Surrogate-model predictions for known or invented materials

Y₃RhO₆ (yttrium rhodium oxide) (R3̄), Oᵢ
functional: ML-DD-RSH-CAM
remark: further charges may be stable
ε(0/-1) − Ev: 2.10 eV

Ag₂MgSiSe₃S (Cm), As(S)
functional: ML-r2SCAN with HSE06 band edges
remark: further charges may be stable
ε(0/-1) − Ev: 1.02 eV

SrLaCuTeS2 (Cmcm), N on S's site
functional: ML-r2SCAN+rVV10 with HSE06 band edges
remark: further charges may be stable
ε(0/-1) − Ev: 0.18 eV

Zn2SiS2 (P3m1), Mg on Si's site
functional: ML-hybrid DFT (HSE06)
remark: further charges may be stable
ε(0/-1) − Ev: 0.78 eV